Within ML-hybrid DFT (HSE06), BaSrSiO₅ in C2/c, no. 15 is found to have a predicted bandgap of 5.20 eV. ZnNiAlO₄ in I4mm, no. 107 was studied in ML-hybrid DFT (HSE06), where its predicted bandgap equals 0.94 eV. Within ML-hybrid DFT (HSE06), Sr₃CaCoO₆ in R3̄c, no. 167 is found to have a predicted bandgap of 2.87 eV. Within ML-hybrid DFT (HSE06), Rb₂PbUO₆ in Fm3̄m, no. 225 is found to have a predicted bandgap of 3.00 eV. HgMoCl₆ in P3₁12, no. 151 was studied in ML-hybrid DFT (HSE06), where its predicted bandgap equals 1.32 eV. Fr3H3Br4Cl2 in P2 was studied in ML-hybrid DFT (HSE06), where its predicted bandgap equals 5.29 eV. Within ML-hybrid DFT (HSE06), K2TeCl6 in P21/c is found to have a predicted bandgap of 3.53 eV. Within ML-hybrid DFT (HSE06), BaMgZr₂O₆ in R3̄, no. 148 is found to have a predicted bandgap of 6.02 eV.